Estimated by a model fitted to DFT

- monoclinic HfO₂, aluminum-on-hafnium substitution adjacent to a sodium interstitial (Al_Hf–Naᵢ): estimated hybrid DFT (HSE06) pairing energy for Al_Hf¹⁻ + Naᵢ¹⁺ ⇌ (Al_Hf-Naᵢ)⁰ (positive means attraction) 1.06 eV
- β-Ga₂O₃ [C2/m, #12], vacancy-mediated selenium diffusion on the oxygen sublattice, charge state +2: ML-predicted DFT (r2SCAN) migration barrier 2.34 eV
- α-quartz SiO₂, arsenic-on-silicon substitution adjacent to a calcium-on-silicon substitution (AsSi–CaSi): ML-hybrid DFT (HSE06) pairing energy for As_Si¹⁺ + Ca_Si¹⁺ ⇌ (As_Si-Ca_Si)²⁺ (positive means attraction) 0.39 eV
- Si3N4 [P63/m], C migration by the interstitial mechanism, β-phase, charge +2: ML-estimated DFT (r2SCAN) migration barrier 0.96 eV
- ZnTe [F-43m], N on Te's site next to interstitial Fe: estimated hybrid DFT (HSE06) pairing energy for Fermi energy at the valence band edge (positive means attraction) 1.18 eV
- anatase TiO2 [I41/amd], Br on O's site next to Sn on Ti's site: ML-predicted hybrid DFT (HSE06) pairing energy for Fermi energy at the conduction band edge (positive means attraction) -0.07 eV
- diamond cubic Si [Fd-3m], La on Si's site next to Se on Si's site: ML-predicted hybrid DFT (HSE06) pairing energy for neutral defects (positive means attraction) 1.77 eV
- h-BN, gallium-on-boron substitution adjacent to nitrogen on the boron site (GaB–NB): ML-predicted hybrid DFT (HSE06) pairing energy for neutral defects (positive means attraction) 0.55 eV
- Ge, substitutional gallium dopant adjacent to an iron interstitial (Ga_Ge–Feᵢ): ML-predicted hybrid DFT (HSE06) pairing energy for Fermi energy at the valence band edge (positive means attraction) 0.53 eV
- GaP, selenium-on-phosphorus substitution adjacent to a vacant gallium site (SeP–VGa): ML-hybrid DFT (HSE06) pairing energy for neutral defects (positive means attraction) 2.78 eV
- 4H-SiC, indium-on-carbon substitution adjacent to a magnesium-on-silicon substitution (InC–MgSi): ML-hybrid DFT (HSE06) (remark: shallow levels aren't counted) E_CBM - E(1+/0) 2.16 eV
- InGaZnO₄ [P2/m, #10], sodium-on-indium substitution adjacent to a fluorine interstitial (Na_In–Fᵢ), an ordered alloy: surrogate hybrid DFT (HSE06) (remark: shallow levels aren't counted) E(0/1-) - E_VBM 0.92 eV
- tetragonal SrTiO3 [I4/mcm], Al on Sr's site next to Si on O's site: surrogate hybrid DFT (HSE06) pairing energy for Fermi level at the host's own trapped hole's level (positive means attraction) 1.15 eV
- ordered Hf₀.₅Zr₀.₅O₂ [Pc, #7], magnesium-on-hafnium substitution adjacent to a vacant hafnium site (MgHf–VHf), an ordered alloy: ML-estimated hybrid DFT (HSE06) pairing energy for Mg_Hf²⁻ + Va_Hf¹⁻ ⇌ (Mg_Hf-Va_Hf)³⁻ (positive means attraction) 0.28 eV
- argutite (GeO₂), chlorine-on-oxygen substitution adjacent to an indium-on-germanium substitution (ClO–InGe): ML-estimated hybrid DFT (HSE06) pairing energy for Cl_O¹⁺ + In_Ge¹⁻ ⇌ (Cl_O-In_Ge)⁰ (positive means attraction) 0.56 eV
- wurtzite AlN [P63mc], Be on Al's site next to interstitial N: ML-estimated hybrid DFT (HSE06) (remark: shallow levels aren't counted) E(1+/0) - E_VBM 1.36 eV